HfSn2Cl8 (C2/m); ML-HSE06; optical dielectric constant 3.7
Ca2SrO3 (P-3m1, no. 164); ML-r2SCAN; optical dielectric constant 3.5
junction between CdxMg1−xS (x = 0.125) and MgS1−xSex (x = 0.375), coherently strained to (001)-oriented GaAs; ML-HSE06+SOC (remark: this method failed a lab check); conduction-band offset (MgS0.625Se0.375 minus Cd0.125Mg0.875S) 0.2 eV
amorphous Ge16P9Se75; ML-r2SCAN+rVV10 (remark: a learned potential made the glass); energy of formation -0.1 eV atom⁻¹
AgCd3Li2BCl12 (P-42c, no. 112); ML-r2SCAN+rVV10; ΔH_f -1.4 eV atom⁻¹
SrB2TeO6 (R-3, no. 148); ML-r2SCAN, without spin-orbit coupling, over all directions; CBM effective mass 1.3 m_e
crystalline ScWN2 on amorphous HfO2; ML-r2SCAN (remark: a learned potential made the glass; this method failed a lab check); metal gate effective work function 3.7 eV
NiTb6As2(10-10) slab (P-62m, no. 189); ML-r2SCAN; electron work function 3.0 eV
Pd(111)/zircon-type HfSiO4(100); ML-r2SCAN+rVV10 (remark: this method failed a lab check); work of separation 1.0 J m-2
PtN2 (Pnnm, no. 58); ML-r2SCAN; predicted E_g 1.0 eV
Be2CaS3(100) slab (Cmc2_1, no. 36); ML-r2SCAN; VBM depth below vacuum 6.2 eV
CsCuMoS4 (I-4), at 300 K; ML-r2SCAN; isotopically pure lattice thermal conductivity 0.9 W/(m·K)
cubic SnF3(100) covered by TiO2(101) (I4_1/amd); ML-r2SCAN+rVV10 with HSE06 band edges; valence-band offset (TiO2 minus SnF3) -0.7 eV
Pt4Ag5Ga3Sc2Mg3(11-2) slab (C2/m, no. 12); ML-r2SCAN; surface energy per unit area 1.1 J m-2
a-Al28Hf8Si4O48N12; ML-r2SCAN+rVV10 (remark: a learned potential made the glass); ρ 4.7 g/cm³
I-42m Cu2ZnGeS4(001) on P2/c NiWO4(010); ML-r2SCAN+rVV10 (remark: this method failed a lab check); work of separation 0.8 J m-2
AlNiMn2 (F-43m, no. 216); ML-r2SCAN; ΔH_f -0.3 eV atom⁻¹
amorphous As35Ge13Se26Te26; an ML model of a learned potential; ρ 4.7 g/cm³
TaPt2 contact on AlP(001); ML-r2SCAN; specific interface energy γ_i 1.0 J m-2
V3Tl5O12 (Ia-3d, no. 230); ML-HSE06; predicted E_g 2.3 eV
orthorhombic InS(101) covered by monoclinic Ba3P14(011); ML-r2SCAN+rVV10 with HSE06 band edges; valence-band offset (Ba3P14 minus InS) -0.3 eV
a-Nb22.6Al5.9Y2.5O69; ML-r2SCAN with HSE06's shift (remark: a learned potential made the glass; this method failed a lab check); predicted Tauc band gap 4.3 eV
amorphous In0.6Si0.4O1.46N0.16 deposited on 4H-SiC; ML-r2SCAN with hybrid band edges (remark: a learned potential made the glass; this method failed a lab check); conduction band offset (CBO, In0.6Si0.4O1.46N0.16 relative to 4H-SiC) -1.2 eV
amorphous Co56Zn39Bi5 oxide; ML-r2SCAN with HSE06's shift (remark: a learned potential made the glass; this method failed a lab check); predicted Tauc band gap 3.4 eV
a-GeAsSeS (atomic ratio Ge:As:Se:S = 10:31:39:20); ML-HSE06 (remark: a learned potential made the glass); predicted bandgap energy with band tails omitted 2.4 eV
Fe3Si contact on F-terminated diamond(110); ML-r2SCAN with HSE06 band edges (remark: this method failed a lab check); electron Schottky barrier 0.9 eV
Co16OsGa15 (Fm-3m), (331) surface; ML-r2SCAN; surface energy per unit area 1.8 J m-2
CaSrO2 (P4/mmm), Ca migration by the vacancy mechanism, charge: 2, path: the easiest; ML-HSE06 on a learned potential's paths; migration energy 1.9 eV
RhBi2 on ZnO(10-10); ML-r2SCAN; specific interface energy γ_i 1.1 J m-2
S11Si6(10-13) slab (P6_3/mmc, no. 194); ML-PBEsol; surface energy per unit area 0.1 J m-2
a-Si21.8Y8.9Sr6.3O63.1; ML-r2SCAN (remark: a learned potential made the glass); predicted energy gap including band tails 4.6 eV
SrLaMoTcO6 (Pc), (210) surface; ML-r2SCAN+U; VBM depth below vacuum 4.1 eV